These notes report only estimates from a machine-learned model of what the named methods would give, not calculations or measurements. Some random noise has been added.

ML-HSE06 | F at a site normally held by Se and the B_i defect in adjacent positions in the WSe2 (P63/mmc) lattice | binding energy (drop in energy from two distant neutral defects to one neutral pair) | 2.9 eV
The ML-HSE06 data give the pair binding energy for the first-neighbour pair formed by substitutional Fe on the Zn site and the Bi_S substitutional defect in ZnS (remark: all defects neutral) as 3.5 eV.
ML-HSE06 complex binding energy (sum of the two neutral formation energies minus that of the neutral pair) for one La atom in place of a host Si atom and the Cl_i defect side by side in 3C-SiC: 1.6 eV.
The ML-HSE06 number for the pairing energy (isolated neutral defects minus neutral pair, positive if bound) of Nb at an interstitial site adjacent to Na at an interstitial site in Si2N2O (Cmc21) is 1.24 eV.
Next is the first-neighbour pair formed by one Nb atom in place of a host Si atom and the V_Si defect in orthorhombic Si2N2O, where ML-HSE06 puts the binding energy (drop in energy from two distant neutral defects to one neutral pair) at 6.4 eV.
Applied to Sc occupying one In site and S at an interstitial site side by side in bixbyite In2O3, ML-HSE06 gives the binding energy (energy released when two neutral defects form a neutral pair) as 0.08 eV.
Going by ML-HSE06, the defect-defect binding energy for the nearest-neighbour pair of interstitial Ru and S occupying one O site in anatase TiO2 (remark: all defects neutral) should be 0.4 eV.
The ML-HSE06 functional places the neutral complex binding energy for the Ta_In substitutional defect immediately neighbouring the S_O substitutional defect in In2O3 at -0.3 eV.
Note on the O monovacancy directly beside one H atom in place of a host O atom in HfSiO4 (I41/amd) (remark: all defects neutral): pair binding energy with ML-HSE06 is about 2.0 eV.
Method: ML-HSE06; property: defect-defect binding energy; structure: the nearest-neighbour configuration of a single Cl atom replacing Se and Co at an interstitial site in zinc-blende ZnSe (remark: all defects neutral); value: 0.77 eV.
Here the complex binding energy (sum of the two neutral formation energies minus that of the neutral pair) for an interstitial W atom and an extra S atom between lattice sites on neighbouring sites in Cu2O is given by ML-HSE06 as 2.5 eV.
System: the first-neighbour pair formed by N at an interstitial site and Mg at a site normally held by Cu in Cu2O (Pn-3m); functional: ML-HSE06; neutral-state binding energy: 2.49 eV.
The predicted binding energy (energy released when two neutral defects form a neutral pair) for the nearest-neighbour configuration of an extra F atom between lattice sites and the Zn_i defect in bixbyite Sc2O3, using ML-HSE06, is 4.60 eV.
